* Al₂MgTe₆Se₄ (Cccm, no. 66): ML-r2SCAN+rVV10 estimated direct-gap volume deformation potential aV 1.0 eV
* C3H6BiI2NO2 (C2/c): ML-r2SCAN+rVV10 estimated direct-gap volume deformation potential aV 0.7 eV
* AgCsN₂H₄S₂O₆ (P2₁, no. 4): ML-r2SCAN estimated direct-gap volume deformation potential aV -1.5 eV
* K2LiScMo3O12 (P21): ML-r2SCAN estimated direct-gap volume deformation potential aV 0.0 eV
* NaH₅P₂O₈ (C2/c, no. 15): ML-r2SCAN estimated direct-gap volume deformation potential aV -3.1 eV
* zinc difluoride (ZnF₂) (P3₁21, no. 152): ML-r2SCAN estimated direct-gap volume deformation potential aV 0.0 eV
* Y₅As₃S₃ (Pmm2, no. 25): ML-r2SCAN+rVV10 estimated direct-gap volume deformation potential aV 3.0 eV
* TlSbO₃ (P2/c, no. 13): ML-r2SCAN estimated direct-gap volume deformation potential aV 3.1 eV